Properties predicted by machine learning for known or invented materials (not first-principles results).

ordered Sc2Ga2.5Al0.5 (space group P4/m), (210) face / ML-PBEsol / specific surface energy: 1.43 J m-2
LaTaCuSi (space group Pmmm), (010) face / ML-r2SCAN / specific surface energy: 1.05 J m-2
Ag3ZnF8 (space group Cm), (010) surface / ML-r2SCAN / specific surface energy: 0.35 J m-2
YMo3B7 (space group Pnma), (001) face / ML-r2SCAN / specific surface energy: 2.70 J m-2
Cr2HgTaO8 (space group Cmmm), (010) face / ML-r2SCAN / specific surface energy: 0.55 J m-2
TiFe2Co5Rh (space group R-3m), (11-26) surface / ML-r2SCAN / specific surface energy: 2.54 J m-2
Sr2Mg7Al (space group P-4m2), (113) face / ML-r2SCAN / specific surface energy: 0.71 J m-2
CaAl2Ge2 (space group P-3m1), (01-11) surface / ML-r2SCAN / specific surface energy: 0.68 J m-2
Hf3B (space group Immm), (010) face / ML-PBEsol / specific surface energy: 2.02 J m-2
Mo3Si2 (space group R-3c), (01-12) surface / ML-r2SCAN / specific surface energy: 2.25 J m-2
CaB2O4 (space group P21), (001) face / ML-r2SCAN / specific surface energy: 0.87 J m-2
NaAg3O4 (space group P-1), (111) face / ML-r2SCAN / specific surface energy: 0.66 J m-2
Cu2GeTe3 (space group Imm2), (130) face / ML-r2SCAN / specific surface energy: 0.34 J m-2
Rb2C2O4 (space group P-1), (-121) surface / ML-r2SCAN / specific surface energy: 0.23 J m-2
NpMn2Ge2 (space group I4/mmm), (103) face / ML-r2SCAN / specific surface energy: 1.14 J m-2
C5H4Cl2N2O (space group Pna21), (010) surface / ML-r2SCAN+rVV10 / specific surface energy: 0.15 J m-2
Mn6RuPb2 (space group P-62m), (11-21) face / ML-r2SCAN / specific surface energy: 0.97 J m-2
Ca2PrCr2FeO8 (space group P1), (1-11) face / ML-r2SCAN+U / specific surface energy: 1.47 J m-2
LaAlSi (space group P-62m), (10-10) face / ML-r2SCAN / specific surface energy: 1.06 J m-2
Mg4Cu (space group C2/m), (001) face / ML-r2SCAN+rVV10 / specific surface energy: 0.83 J m-2
TiNb5C4 (space group C2/m), (100) surface / ML-r2SCAN / specific surface energy: 2.11 J m-2
Rh5Pt3 (space group C2/c), (30-1) face / ML-r2SCAN / specific surface energy: 2.11 J m-2
La2CSe (space group R-3m), (0001) face / ML-r2SCAN / specific surface energy: 1.03 J m-2
Zr4NiAl4 (space group Amm2), (102) face / ML-r2SCAN / specific surface energy: 1.88 J m-2